Estimated by a model fitted to DFT

compound & functional & remark & result \\
\hline
Ba(110) on ZrSi(111) (FeB structure) & surrogate r2SCAN+rVV10 & this method has passed no lab check, and failed one on pairs that react & work of separation (WoS) 1.53 J m⁻² \\
R-3m NaErS2(10-14) on Pnma CaZrO3(010) & surrogate r2SCAN+rVV10 & - & work of interfacial separation 1.53 J m⁻² \\
P6$_{3}$/mmc Cd(10$\bar{1}$0)/P6$_{3}$/mmc Ru(10$\bar{1}$0) interface & surrogate r2SCAN+rVV10 & - & work of interfacial separation 3.02 J m⁻² \\
Pa$\bar{3}$ PdAs$_{2}$(110)/R$\bar{3}$m PtTe(0001) interface & surrogate r2SCAN+rVV10 & - & work of interfacial separation 0.67 J m⁻² \\
R$\bar{3}$m PdCoO$_{2}$(0001)/R$\bar{3}$m Y$_{2}$C(0001) interface & surrogate r2SCAN+rVV10 & - & work of interfacial separation 6.38 J m⁻² \\
Pm-3m HoRh(110) on P212121 Ag2GeO3(001) & surrogate r2SCAN+rVV10 & this method failed a lab check: work of separation & work of interfacial separation 3.25 J m⁻² \\
P63/mmc C(0001) on Pm-3m TiRu(100) & surrogate r2SCAN+rVV10 & - & work of interfacial separation 2.18 J m⁻² \\
Pm$\bar{3}$m FeCo(110)/C2/m TiO(001) interface & surrogate r2SCAN+rVV10 & - & work of interfacial separation 3.08 J m⁻² \\
Fm-3m Pb(111) on R-3m RbTmS2(0001) & surrogate r2SCAN+rVV10 & this method failed a lab check: work of separation & work of interfacial separation 0.21 J m⁻² \\
I4/mcm Zr$_{2}$Si(101)/I4/mmm Ba$_{4}$Sb$_{2}$O(001) interface & surrogate r2SCAN+rVV10 & this method failed a lab check: work of separation & work of interfacial separation 1.22 J m⁻² \\
P-3m1 SrMg2As2(0001) on Fd-3m C(111) & surrogate r2SCAN+rVV10 & - & work of interfacial separation 1.92 J m⁻² \\
Pnma BaH$_{2}$(001)/P$\bar{6}$m2 InSe(0001) interface & surrogate r2SCAN+rVV10 & - & work of interfacial separation 0.38 J m⁻² \\
Pnnm CuSe2(001) on P6/mmm TaB2(10-12) & surrogate r2SCAN+rVV10 & - & work of interfacial separation 3.21 J m⁻² \\
P6$_{3}$/mmc Zr$_{3}$Al$_{3}$C$_{5}$(0001)/R$\bar{3}$m Sb(0001) interface & surrogate r2SCAN+rVV10 & - & work of interfacial separation 1.34 J m⁻² \\
Pmmn Cu3Sn(001) on R-3m Ca2PI(0001) & surrogate r2SCAN+rVV10 & this method failed a lab check: work of separation & work of interfacial separation 0.24 J m⁻² \\
Co(0001) bonded to Mo$_{2}$C(111) (ζ-Fe2N structure) & surrogate r2SCAN+rVV10 & this method has passed no lab check, and failed one on pairs that react & work of separation (WoS) 3.59 J m⁻² \\